- (Tb,Zr)O_x-inserted amorphous SiO2/HfO2 (inserted cations: 50% Tb, 50% Zr): ML-r²SCAN (remark: a learned potential made the glass; this method failed a lab check; the HfO2 is largely crystalline) ΔV_T -0.247 V